ML-r2SCAN+U predicts that the (110) face of FeAl2O4 (iron(II) aluminate) (Fd-3m, No. 227) (from the bulk band edges) has an E_vac − E_VBM of 5.08 eV.

ML-r2SCAN+U predicts that Sc2NbV3(AsO4)6 (P1, No. 1) has a bulk elastic modulus of 122 GPa.

ML-r2SCAN+rVV10 with HSE06 band edges gives single-layer SnSe/Nb2CS2 (remark: this method failed a lab check) an n-type SBH of 1.57 eV.

ML-r2SCAN meta-GGA predicts that SrHg2(CO3)2F2 (Cmcm, No. 63) (remark: without LO-TO splitting) has a highest optical phonon frequency at Γ of 1528 cm⁻¹.

ML-HSE06 with spin–orbit coupling gives the GaSb–Al0.875In0.125Sb heterointerface grown on GaSb(001) (remark: this method failed a lab check) a valence-band offset (first layer minus the second layer) of 0.34 eV.

ML-r2SCAN meta-GGA gives TiVNiFe (Immm, No. 71) a plasma frequency of 3.93 eV.

ML-r2SCAN meta-GGA predicts that a neutral Ga vacancy in Fe5CoGa2 (Pbam) (Ga-rich) has an E_f of 2.41 eV.

ML-r2SCAN+rVV10 gives the (01-11) face of Cs2Au3Cl (P-3m1, No. 164) a WF of 2.84 eV.

ML-r2SCAN+rVV10 predicts that GeSbTeSe glass (atomic ratio Ge:Sb:Te:Se = 43:4:32:21) (remark: a learned potential made the glass) has a mass per unit volume of 5.26 g/cm^3.

ML-HSE06 with spin–orbit coupling gives the CdTe–Cd0.875Hg0.125Te heterointerface grown on CdTe(001) (remark: this method failed a lab check) a valence-band offset (first layer minus the second layer) of -0.07 eV.

ML-r2SCAN+rVV10 predicts that Mg14.1B14.1Si12.1O59.6 glass (remark: a learned potential made the glass) has a mass per unit volume of 2.46 g/cm^3.

ML-r2SCAN meta-GGA gives KGa2Sc2 (I4/mmm) an E_form of -0.33 eV atom⁻¹.

an ML model of the study of a defect (r2SCAN, against HSE06's band edges) gives a substitutional Cd impurity at the In site (CdIn) in ordered In0.75Ga0.25P (P-43m, No. 215) (remark: further charges may be stable) a mid-gap defect formation energy in the most favourable chemical-potential limit of 0.33 eV.

ML-r2SCAN+rVV10 predicts that Ta(110) on Si-ended W5Si3(110) (W5Si3 structure) (remark: this method failed a lab check) has an ideal work of separation (W_sep) of 4.41 J m⁻².

ML-r2SCAN+rVV10 predicts that a film of cubic Ba2MgWO6(110) on orthorhombic BiNbO4(110) (remark: this method failed a lab check) has a separation work of 1.28 J m⁻².

ML-r2SCAN meta-GGA gives the a-SiO2/a-HfO2 heterostructure with a ternary oxide interlayer of 75 cation% Dy and 25 cation% Ge (remark: a learned potential made the glass; this method failed a lab check; the HfO2 is largely crystalline) a Vt shift of -0.312 V.